| Formula | Space group | System | Theory | Remark | Result |
|---|---|---|---|---|---|
| a-Al₀.₄₅Si₀.₃₂B₀.₂₃O₁.₆₆ | - | - | ML-r2SCAN+rVV10 | a learned potential made the glass | formation energy -2.94 eV/atom |
| MgAl₂Te₄ | #166 | - | ML-DD-r2SCANH with spin-orbit coupling | - | estimated band gap 1.69 eV |
| Sr2SnO4 | P42/ncm | - | ML-DFT-r2SCAN | - | estimated band gap 3.65 eV |
| Zr (101̄1) on top of Cr (110), coincidence cell 2 | - | - | ML-r2SCAN+rVV10 | this method failed a lab check | work of separation 4.14 J/m² |
| Tl₃Ta(S₂)₄ | #121 | - | ML-DFT-r2SCAN | - | hole mass 1.27 m_e |
| ZrCo gate on amorphous HfO₂ | - | - | ML-DFT-r2SCAN | a learned potential made the glass | unrelaxed work of separation 3.36 J/m² |
| GaAs0.8125P0.1875/In0.6875Ga0.3125As on AlAs(001) | - | - | ML-HSE06 + spin-orbit coupling | this method failed a lab check | hole barrier from the first layer into the second -0.27 eV |
| Al₃Sc (111)/bixbyite-structured Sc₂O₃ (110) | - | - | ML-r2SCAN+rVV10 with HSE06 band edges | - | electron barrier 1.62 eV |
| SnNdF₇ | #4 | - | ML-DFT-r2SCAN | 4f levels left out | estimated band gap 6.17 eV |
| a-La₁₅Sb₁₈Se₁₀Te₅₇ | - | - | ML-r2SCAN+rVV10 | a learned potential made the glass | Young's modulus 24.8 GPa |
| TiMo3S4N2 | R-3m | neutral N vacancy, N-rich | ML-DFT-r2SCAN | - | defect formation energy 2.84 eV |
| Pt₂InGeTe₈ | #10 | neutral tellurium-site vacancy, tellurium chemical potential at its upper limit | ML-DFT-r2SCAN | - | defect formation energy 0.80 eV |
| Ba₄ZrO₆(011̄2) surface | #167 | - | ML-DFT-r2SCAN | - | ionization potential 2.80 eV |
| MgInGaTe₂Se₂ | #7 | - | ML-r2SCAN and r2SCAN+rVV10 | - | static permittivity 9.6 |
| CaZnO₂ | #33 | substitutional lanthanum impurity at the calcium site | ML-r2SCAN with HSE06 band edges | further charges may be stable | transition level above valence band (+1/0) 3.78 eV |
| NaN₃ (011̄2) on top of BaO (100) | - | - | ML-r2SCAN+rVV10 | this method failed a lab check | work of separation 0.33 J/m² |
| ZrNi₁₂AuPt₂(112) surface | #139 | - | ML-DFT-r2SCAN | - | surface energy 2.05 J/m² |
| Rh₂InSn₂ | #59 | - | ML-DFT-r2SCAN | - | energy of formation -0.45 eV per atom |
| La₂SnO₅ | #14 | tin-site vacancy, Δμ at the growth limit of lowest defect ΔH_f | ML-r2SCAN with HSE06 band edges | further charges may be stable | formation energy with Fermi level in mid gap 2.85 eV |
| Bi₂Te₂S (0001) grown on BaSnO₃ (100), coincidence cell 2 | - | - | ML-r2SCAN+rVV10 with HSE06 band edges | - | valence offset (film less substrate) 1.14 eV |
| NaNbGeO₅ | #14 | - | ML-DFT-r2SCAN | - | bulk modulus 82 GPa |
| Sc₂PtAl₃ | #194 | - | ML-DFT-r2SCAN | - | estimated band gap 0.00 eV |
| Ba₄La₄As₃F₂₁ | #36 | - | ML-r2SCAN and HSE06 | - | electronic permittivity 2.86 |
| anti-bixbyite Cd₃N₂ | - | substitutional silicon impurity at the nitrogen site | ML-DD-RSH-CAM | further charges may be stable | transition level above valence band (+1/0) 0.49 eV |
| CoW₃ | #221 | - | ML-DFT-PBEsol | - | resistivity at 300 K 18.3 μΩ cm |
| RbYSe2 | R-3m | Y vacancy, in the growth that favours it most | ML-r2SCAN+rVV10 with HSE06 band edges | further charges may be stable | formation energy with Fermi level in mid gap 2.20 eV |
| Y₂NbNiB₂C | #8 | - | ML-DFT-r2SCAN | - | plasma frequency 2.79 eV |
| NbTe₄ (100) on top of WSi₂ (110) | - | - | ML-r2SCAN+rVV10 | this method failed a lab check | work of separation 1.17 J/m² |
| Sn (101)–ML GaSe interface | - | - | ML-r2SCAN+rVV10 with HSE06 band edges | this method failed a lab check | electron barrier 0.83 eV |
| In0.625Ga0.375P/In0.375Ga0.625As0.0625P0.9375 on GaAs(001) | - | - | ML-HSE06 + spin-orbit coupling | this method failed a lab check | electron barrier from the first layer into the second 0.16 eV |
| Ge2TeS | C2 | - | ML-r2SCAN+rVV10 | - | energy of formation -0.11 eV per atom |
| Ti₅Al₃V₆N₁₁(101̄1) surface | #193 | - | ML-DFT-r2SCAN | - | surface energy 2.15 J/m² |